Output of a DFT surrogate for possibly hypothetical materials.

ML-r2SCAN with spin–orbit coupling run on CsRbNi2As2S8 [P-1] finished: valence-band spin-splitting strength α_v = 0.0000 eV Å
ML-r2SCAN with spin–orbit coupling run on RbLiHfGa2I2Cl10 [P21/m] finished: valence-band spin-splitting strength α_v = 0.0000 eV Å
ML-r2SCAN with spin–orbit coupling run on BaCu2SeO [R3] finished: valence-band spin-splitting strength α_v = 0.1066 eV Å
ML-r2SCAN with spin–orbit coupling run on BaAl2SiO6 [C2/c] finished: valence-band spin-splitting strength α_v = 0.0000 eV Å
ML-r2SCAN with spin–orbit coupling run on C13H11BrO4 [P-1] finished: valence-band spin-splitting strength α_v = 0.0000 eV Å
ML-r2SCAN with spin–orbit coupling run on CdHBrOF2 [C2/c] finished: valence-band spin-splitting strength α_v = 0.0000 eV Å
ML-r2SCAN with spin–orbit coupling run on C12H12N2S2 [P-1] finished: valence-band spin-splitting strength α_v = 0.0000 eV Å
ML-r2SCAN with spin–orbit coupling run on Ra2SrS9O30 [P21/c] finished: valence-band spin-splitting strength α_v = 0.0000 eV Å